Properties predicted by machine learning for materials that may not exist:

When amorphous Ga14Ge8Sb14Te64 is calculated with ML-DFT-HSE06 (remark: a learned potential made the glass), the predicted electronic gap not counting tail states is 1.33 eV.
We ran ML-DFT-r2SCAN on non-crystalline Al-Si-La-O (cation ratio Al:Si:La = 77:16:7) (remark: a learned potential made the glass) and found that its predicted band gap including tail states is 4.20 eV.
We ran ML-DFT-HSE06 on amorphous Si59Y24La17 oxide (remark: a learned potential made the glass) and found that its predicted band gap including tail states is 5.80 eV.
We ran ML-DFT-HSE06 on non-crystalline SrSiON (33 at.% Sr, 14.1 at.% Si, 35.9 at.% O and 16.9 at.% N) (remark: a learned potential made the glass) and found that its predicted band gap including tail states is 2.87 eV.
When non-crystalline Se-Si-Ge (24 at.% Si and 16 at.% Ge, balance Se) is calculated with ML-r²SCAN+D3 (remark: a learned potential made the glass), the predicted electronic gap not counting tail states is 2.01 eV.
When non-crystalline Ga-Ta-O (cation ratio Ga:Ta = 90:10) is calculated with ML-DFT-r2SCAN (remark: a learned potential made the glass), the predicted band gap including tail states is 3.34 eV.
We ran ML-r²SCAN+D3 on non-crystalline Se-As-Sb-S (31 at.% As, 12 at.% Sb and 8 at.% S, balance Se) (remark: a learned potential made the glass) and found that its predicted electronic gap not counting tail states is 1.63 eV.
When non-crystalline SiMgSrON (17.1 at.% Si, 15.4 at.% Mg, 10.3 at.% Sr, 51.4 at.% O and 5.7 at.% N) is calculated with ML-DFT-HSE06 (remark: a learned potential made the glass), the predicted band gap including tail states is 4.36 eV.
We ran ML-DFT-r2SCAN on non-crystalline SiLaON (33.8 at.% Si, 1.4 at.% La, 55.1 at.% O and 9.7 at.% N) (remark: a learned potential made the glass) and found that its predicted band gap including tail states is 3.72 eV.
We ran ML-DFT-HSE06 on non-crystalline S-Ge-Si-Sb (29 at.% Ge, 12 at.% Si and 10 at.% Sb, balance S) (remark: a learned potential made the glass) and found that its predicted electronic gap not counting tail states is 2.16 eV.
When non-crystalline strontium aluminum silicon oxide (Sr<sub>0.45</sub>Al<sub>0.37</sub>Si<sub>0.18</sub>O<sub>1.365</sub>) is calculated with ML-DFT-HSE06 (remark: a learned potential made the glass), the predicted band gap including tail states is 4.94 eV.
We ran ML-DFT-HSE06 on amorphous Sb9Se7Te84 (remark: a learned potential made the glass) and found that its predicted electronic gap not counting tail states is 1.09 eV.
We ran ML-DFT-HSE06 on non-crystalline SiZrON (25.4 at.% Si, 11.9 at.% Zr, 38.9 at.% O and 23.8 at.% N) (remark: a learned potential made the glass) and found that its predicted band gap including tail states is 3.67 eV.
We ran ML-DFT-HSE06 on non-crystalline SiMgON (22.7 at.% Si, 17.1 at.% Mg, 55.3 at.% O and 4.8 at.% N) (remark: a learned potential made the glass) and found that its predicted band gap including tail states is 4.74 eV.
When non-crystalline S-Te-Ga (29 at.% Te and 12 at.% Ga, balance S) is calculated with ML-r²SCAN+D3 (remark: a learned potential made the glass), the predicted electronic gap not counting tail states is 1.14 eV.
We ran ML-DFT-HSE06 on non-crystalline Ga-S-Sb-Se (37 at.% S, 16 at.% Sb and 5 at.% Se, balance Ga) (remark: a learned potential made the glass) and found that its predicted electronic gap not counting tail states is 2.12 eV.
When non-crystalline aluminum lanthanum germanium oxide (Al<sub>0.48</sub>La<sub>0.42</sub>Ge<sub>0.1</sub>O<sub>1.55</sub>) is calculated with ML-DFT-r2SCAN (remark: a learned potential made the glass), the predicted band gap including tail states is 4.11 eV.
We ran ML-DFT-r2SCAN on non-crystalline magnesium silicon tantalum aluminum oxide (Mg<sub>0.49</sub>Si<sub>0.19</sub>Ta<sub>0.17</sub>Al<sub>0.15</sub>O<sub>1.52</sub>) (remark: a learned potential made the glass) and found that its predicted band gap including tail states is 4.09 eV.
When non-crystalline SiAlON (25.8 at.% Si, 13.9 at.% Al, 36.2 at.% O and 24.1 at.% N) is calculated with ML-DFT-HSE06 (remark: a learned potential made the glass), the predicted band gap including tail states is 4.50 eV.
When non-crystalline lanthanum silicon titanium oxide (La<sub>0.44</sub>Si<sub>0.41</sub>Ti<sub>0.15</sub>O<sub>1.78</sub>) is calculated with ML-DFT-HSE06 (remark: a learned potential made the glass), the predicted band gap including tail states is 4.96 eV.
We ran ML-DFT-HSE06 on non-crystalline silicon magnesium yttrium oxide (Si<sub>0.58</sub>Mg<sub>0.24</sub>Y<sub>0.18</sub>O<sub>1.67</sub>) (remark: a learned potential made the glass) and found that its predicted band gap including tail states is 5.67 eV.
We ran ML-DFT-HSE06 on non-crystalline Se-S-Sb-Ge (24 at.% S, 10 at.% Sb and 8 at.% Ge, balance Se) (remark: a learned potential made the glass) and found that its predicted electronic gap not counting tail states is 2.14 eV.
When non-crystalline silicon scandium lanthanum oxide (Si<sub>0.66</sub>Sc<sub>0.21</sub>La<sub>0.13</sub>O<sub>1.83</sub>) is calculated with ML-DFT-HSE06 (remark: a learned potential made the glass), the predicted band gap including tail states is 5.74 eV.
We ran ML-DFT-r2SCAN on non-crystalline Si-Ti-O (cation ratio Si:Ti = 63:37) (remark: a learned potential made the glass) and found that its predicted band gap including tail states is 3.38 eV.
We ran ML-r²SCAN+D3 on amorphous Sb24S49Te27 (remark: a learned potential made the glass) and found that its predicted electronic gap not counting tail states is 1.06 eV.
When non-crystalline S-Ge-Te (29 at.% Ge and 4 at.% Te, balance S) is calculated with ML-DFT-HSE06 (remark: a learned potential made the glass), the predicted electronic gap not counting tail states is 2.91 eV.
We ran ML-DFT-HSE06 on non-crystalline Te-Ge-Si (32 at.% Ge and 16 at.% Si, balance Te) (remark: a learned potential made the glass) and found that its predicted electronic gap not counting tail states is 1.40 eV.
When amorphous Ga12As7S81 is calculated with ML-DFT-HSE06 (remark: a learned potential made the glass), the predicted electronic gap not counting tail states is 2.43 eV.
We ran ML-DFT-HSE06 on amorphous Ge46Sb8Se38S8 (remark: a learned potential made the glass) and found that its predicted electronic gap not counting tail states is 1.69 eV.
We ran ML-DFT-HSE06 on non-crystalline Te-As-S (42 at.% As and 15 at.% S, balance Te) (remark: a learned potential made the glass) and found that its predicted electronic gap not counting tail states is 1.53 eV.
When non-crystalline TaGaON (19.2 at.% Ta, 14.5 at.% Ga, 59 at.% O and 7.3 at.% N) is calculated with ML-DFT-HSE06 (remark: a learned potential made the glass), the predicted band gap including tail states is 4.04 eV.
We ran ML-r²SCAN+D3 on non-crystalline Te-Se-Ge (42 at.% Se and 10 at.% Ge, balance Te) (remark: a learned potential made the glass) and found that its predicted electronic gap not counting tail states is 1.11 eV.